Values estimated by a neural network for materials that may not exist (not calculations):

Compound  Method  Valence offset (film less substrate) [eV]
hexagonal AlN(101̄0)/cubic ScAuSn(110) junction  ML-r2SCAN+rVV10 with HSE06 band edges  -3.15
hexagonal GaN(112̄0)/scheelite-type HfGeO₄(001) junction  ML-r2SCAN+rVV10 with HSE06 band edges  2.11
Fm-3m NaF(100) on Fm-3m Xe(100)  ML-r2SCAN+rVV10 with HSE06 band edges  -0.29
Pmc21 AlInN2(110) [wurtzite (10-10)] on P-3m1 Hf2N2S(0001)  ML-r2SCAN+rVV10 with HSE06 band edges  -1.04
tetragonal Ba₂ZrO₄(110)/tetragonal ZnCN₂(110) junction  ML-r2SCAN+rVV10 with HSE06 band edges  -0.03
rhombohedral Bi₂Te₂Se(0001)/rhombohedral NaLuS₂(0001) junction  ML-r2SCAN+rVV10 with HSE06 band edges  -0.75
orthorhombic BaPdS₂(010)/β-NaN₃(011̄2) junction  ML-r2SCAN+rVV10 with HSE06 band edges  1.62
CaFe2O4-type SrY₂O₄(001)/cubic RbH(110) junction  ML-r2SCAN+rVV10 with HSE06 band edges  -1.06
Fm-3m CdF2(110) on P63/mmc WSe2(0001)  ML-r2SCAN+rVV10 with HSE06 band edges  -3.53
Cmcm Ta3N5(023) on F-43m BAs(111)B  ML-r2SCAN+rVV10 with HSE06 band edges  -1.97
orthorhombic MgTe₂O₅(010)/orthorhombic Rb₂P₃(111) junction  ML-r2SCAN+rVV10 with HSE06 band edges  -2.13
fluorite CaF₂(111)/cubic SrTiO₃(100) junction  ML-r2SCAN+rVV10 with HSE06 band edges  -2.95
rhombohedral InSe(0001)/orthorhombic Na₂PtO₂(001) junction  ML-r2SCAN+rVV10 with HSE06 band edges  -0.69
Pnma K2SO4(100) on R-3m NaTlO2(10-11)  ML-r2SCAN+rVV10 with HSE06 band edges  -1.15
chalcopyrite MgGeAs₂(101)/orthorhombic YF₃(010) junction  ML-r2SCAN+rVV10 with HSE06 band edges  6.24
chalcopyrite AgInTe₂(110)/cubic Mg₂Sn(110) junction  ML-r2SCAN+rVV10 with HSE06 band edges  -1.00
tetragonal LaOCl(001)/orthorhombic K₂PtS₂(011) junction  ML-r2SCAN+rVV10 with HSE06 band edges  -3.97
cubic RbCl(100)/cubic CaSe(100) junction  ML-r2SCAN+rVV10 with HSE06 band edges  -3.17
2H-AgAlO₂(101̄0)/half-Heusler LiZnN(100) junction  ML-r2SCAN+rVV10 with HSE06 band edges  -1.99
sodalite-type Ca₄Al₆O₁₃(100)/SiC(110) [F4̄3m] junction  ML-r2SCAN+rVV10 with HSE06 band edges  -1.93
Fm-3m Ba2MgWO6(110) on F-43m AlP(110)  ML-r2SCAN+rVV10 with HSE06 band edges  -2.70
apatite Ca₅P₃O₁₂F(0001)/cubic CdS(111)A junction  ML-r2SCAN+rVV10 with HSE06 band edges  -1.86
monoclinic V₂Se₉(110)/hexagonal CdS(112̄0) junction  ML-r2SCAN+rVV10 with HSE06 band edges  0.76
rhombohedral Ga₃PO₇(112̄0)/trigonal Te(101̄0) junction  ML-r2SCAN+rVV10 with HSE06 band edges  -3.21
cubic Y₃Al₅O₁₂(110)/cubic Si(111) junction  ML-r2SCAN+rVV10 with HSE06 band edges  -3.92
rhombohedral RbLuO₂(0001)/zinc-blende AlSb(100) junction  ML-r2SCAN+rVV10 with HSE06 band edges  0.23
cubic RbI(110)/orthorhombic BaZnF₄(010) junction  ML-r2SCAN+rVV10 with HSE06 band edges  3.08
rhombohedral NaYS₂(0001)/cubic SrTiO₃(110) junction  ML-r2SCAN+rVV10 with HSE06 band edges  2.14
P63/mmc CuScO2(11-22) on P63/mmc InGaO3(0001)  ML-r2SCAN+rVV10 with HSE06 band edges  2.24
rock-salt LiF(100)/trigonal ThCu₂P₂(101̄1) junction  ML-r2SCAN+rVV10 with HSE06 band edges  -6.04
cubic CdSe(110)/tetragonal Cu₂HgGeS₄(110) junction  ML-r2SCAN+rVV10 with HSE06 band edges  -0.31
orthorhombic RuP₂(010)/monoclinic BaBiO₃(010) junction, fit 3  ML-r2SCAN+rVV10 with HSE06 band edges  -0.41